C8H14N4Te4Mo2Pb [C2/c] by ML-hybrid DFT (HSE06) => predicted band-gap energy 1.4 eV
crystalline W3HfN4 on top of a-Al2O3, with 7 O/nm² at the interface by ML-DFT (r2SCAN) (remark: a learned potential made the glass; this method failed a lab check) => effective work function (EWF) 5.4 eV
SrSnO3–Ba0.5Pb0.5ZrO3 heterointerface, pseudomorphic on Y0.5Bi0.5Sc0.5Lu0.5O3(001) by an ML model of a dielectric-dependent hybrid + spin-orbit coupling (remark: this method failed a lab check) => valence band offset Ev(SrSnO3) − Ev(Ba0.5Pb0.5ZrO3) -1.3 eV
CoSi2(110) [Fm-3m] on Ca2Ta2O7(110) [Fd-3m] by ML-r²SCAN+rVV10 with HSE06 band edges (remark: this method failed a lab check) => electron Schottky barrier 1.5 eV
N4Na2NpTa [Pnn2], neutral N vacancy, in the nitrogen-rich limit by ML-DFT (r2SCAN) => ΔEf 2.5 eV
SnS(100) [Pnma]/BaTiO3(010) [Amm2] stack by ML-r²SCAN+rVV10 (remark: this method failed a lab check) => work of interfacial separation 0.5 J m⁻²
P63/mmc Ti(10-10) on P42/nmc ZrO2(001) by ML-r²SCAN+rVV10 with HSE06 band edges (remark: this method failed a lab check) => electron Schottky barrier 1.0 eV
Pt2ZrIn [Fm-3m] by ML-DFT (r2SCAN) => ħω_p 5.7 eV
Ag9Nb91 amorphous alloy by ML-r²SCAN+rVV10 (remark: a learned potential made the glass) => elastic modulus 97 GPa
Cu2Ga9Mg3 [Immm] by ML-DFT (r2SCAN) => ħω_p 5.8 eV
amorphous Ge0.8Si0.2O2 on GaAs by ML-r²SCAN with hybrid band edges (remark: a learned potential made the glass; this method failed a lab check) => conduction band offset Ec(Ge0.8Si0.2O2) − Ec(GaAs) 1.3 eV
(211)-oriented AgPt3 surface [Pm-3m] by ML-DFT (r2SCAN) => work function φ 5.1 eV
In0.375Ga0.625As/In0.0625Al0.5Ga0.4375As0.8125P0.1875 on GaAs(001) by ML-HSE06 + spin-orbit coupling (remark: this method failed a lab check) => valence band offset Ev(In0.375Ga0.625As) − Ev(In0.0625Al0.5Ga0.4375As0.8125P0.1875) 0.5 eV
CsHoCdTe3 [Cmcm], (111) surface, from the bulk band edges by ML-hybrid DFT (HSE06) (remark: 4f levels left out) => ionisation energy 4.7 eV
Ra4FeTaO8 [Cmmm] by ML-r²SCAN+U (remark: without LO-TO splitting) => highest-frequency Γ mode without LO–TO splitting 733 cm-1
O4PoTi [Pnna] by ML-hybrid DFT (HSE06) => predicted band-gap energy 3.9 eV
Al0.4375Ga0.5625As–Al0.6875Ga0.3125As heterointerface, pseudomorphic on GaAs(110) by ML-HSE06 + spin-orbit coupling (remark: this method failed a lab check) => conduction band offset Ec(Al0.6875Ga0.3125As) − Ec(Al0.4375Ga0.5625As) -0.1 eV
AlF12InNa2Sr2 [P-1] by ML-DFT (r2SCAN) => me* 0.7 m₀
CaZnS2 [P3m1], Mn on Ca's site, in the growth that favours it most by ML-r²SCAN+rVV10 with HSE06 band edges (remark: further charges may be stable) => formation energy ΔEf with the Fermi level at the center of the bandgap -0.2 eV
GdNb8O28PaSn2 [P-1] by ML-DFT (r2SCAN) => compression modulus 113 GPa
film of Y3Au2 on AlGaN2(000-1) by ML-DFT (r2SCAN) => interfacial energy σ 0.1 J m⁻²
(01-12)-oriented Ge2O7Rb2Sn2 surface [P-3m1], from the bulk band edges by ML-hybrid DFT (HSE06) => ionisation energy 5.5 eV
P2Sb6Si6Sr3Zn [P2/c] by ML-r²SCANh => formation energy -0.4 eV atom⁻¹
SrZnSe2 [P-4m2] by ML-r²SCAN and r²SCAN+rVV10 => electronic contribution to the dielectric constant 5.8